* K2CsTlF6 (Fm-3m): ML-r²SCAN A^U 7.0
* Sr6Ga2N (Fm-3m): ML-r²SCAN A^U 0.91
* Ca3HfZn2Ga5Rh3 (P4mm): ML-r²SCAN A^U 0.74
* MnSi10O2N8H8 (P-1): ML-r2SCAN+rVV10 A^U 5.0
* Tl2CN2 (P-1): ML-r2SCAN+rVV10 A^U 2.06
* Ce7YGa16 (R3m): ML-r²SCAN A^U 0.123
* Ca2Pt2Cu (Immm): ML-r²SCAN A^U 0.76
* MgBa3Te4 (Cmmm): ML-r2SCAN+rVV10 A^U 1.38